Learned estimates of DFT results for known or invented materials.

ML-DFT-r2SCAN predicts that amorphous 59.1SiO2–33.3MgO–7.5Ta2O5 (mol%) (remark: a learned potential made the glass) has a formation energy E_f of -2.9 eV/atom.

ML-DFT-r2SCAN gives Ag2In2TeSe3 [C2] a high-frequency relative permittivity of 9.

ML-DFT-HSE06 gives Bi substituting for Na (Bi_Na) in Na2CdSnSe2S2 [P1] (remark: further charges may be stable) a donor level (+/0) above Ev of 1.8 eV.

ML-r2SCAN+rVV10 predicts that amorphous C54Si46 (2.225 g/cc) (remark: a learned potential made the glass) has a ΔEf of 0.4 eV/atom.

ML-DFT-r2SCAN predicts that Lu2Ag2SeS3 [P2/c] has a modulus of rigidity of 27 GPa.

an ML model of a dielectric-dependent hybrid+SOC gives the β-LaIn0.25Ga0.75O3/β-Ga2O3 heterojunction on a (010) β-Al1.25Ga0.75O3 substrate (remark: this method failed a lab check) a conduction band offset Ec(β-Ga2O3) − Ec(β-LaIn0.25Ga0.75O3) of -0.8 eV.

ML-HSE06+SOC predicts that the Si/SiGe (Ge fraction 0.84375) heterojunction on a (001) Ge substrate (remark: this method failed a lab check) has a valence band offset Ev(Si) − Ev(Si0.15625Ge0.84375) of -0.4 eV.

ML-r2SCAN+rVV10 gives SnGe2TeSe2 [Imm2] a mh* of 0.17 m_e.

ML-r2SCAN+rVV10 gives Si-terminated 312 MAX-type Ti3SiC2(0001) with a CuZn(110) overlayer (remark: this method failed a lab check) a W_sep of 2.9 J/m².

ML-r2SCAN with HSE06's shift predicts that amorphous Ge22S19Sb10Se49 (remark: a learned potential made the glass; this method failed a lab check) has a predicted Tauc band gap of 1.9 eV.

ML-DFT-r2SCAN gives Rh at infinite dilution in V [Im-3m] a solution energy referenced to the solute's elemental chemical potential of -1.7 eV.

ML-r2SCAN+rVV10 predicts that PbMnF8 [C2/m] has a modulus of rigidity of 17 GPa.